Crystal, Space group, Functional, Estimated SOC-corrected minimum direct gap [eV]
Fe15TiP64, No. 5, ML-HSE06, 1.30
LiScHPO3, C2, ML-r2SCAN+rVV10, 3.47
SnZnNa2Se4, No. 33, ML-r2SCAN+rVV10, 1.81
Ca3Sr3As2O10, No. 14, ML-r2SCAN, 3.92
Cd2SnCs2Se4, No. 12, ML-HSE06, 2.11
PtLaSbO6, No. 149, ML-GW (G0W0 from r2SCAN), 4.43
Ga4Zn2Na2Se9, No. 4, ML-r2SCAN+rVV10, 2.02
ZnInTe2, No. 49, ML-r2SCAN+rVV10, 0.77
Ag2K4AsP, No. 38, ML-r2SCAN+rVV10, 1.46
Pt7Y14SrRa7O43, No. 148, ML-r2SCAN, 2.57
Rb8Sb2Te, No. 71, ML-HSE06, 0.96
SrBa2Sb2, No. 164, ML-HSE06, 0.95
CuCaSrSb, No. 216, ML-HSE06, 0.51
ScMgKS3, No. 11, ML-r2SCAN+rVV10, 2.65
C14H26N2O8, No. 5, ML-HSE06, 6.53
AgLaOPo, No. 129, ML-r2SCAN, 0.77